Estimates, from a fitted model

Columns: ML-estimated highest phonon frequency [cm⁻¹]; ML-estimated Debye temperature [K]
iron oxide Fe₆O: 458 389
Ba2MgNP: 548 238
NaZn4(GaN2)3: 710 487
CsNdC₂Pd: 1337 198
sodium arsenide Na₂As₃ (Fmmm): 280 232
Rb₂KIn₀.₉₈La₀.₀₂F₆: 503 258
P0.6V0.4FeMoO7: 1153 392
Si₀.₉₆Ge₀.₀₄: 523 598
Cd2Sn: 109 176
Sr2MgCrO6: 786 500
P2Br: 525 189
Mg₂.₄N₂Zn₀.₆: 661 620
KSbO₂: 627 243
CoCrO2: 646 512
Cs2Ho6Mn: 164 118
NiPb₂TeO₆: 730 297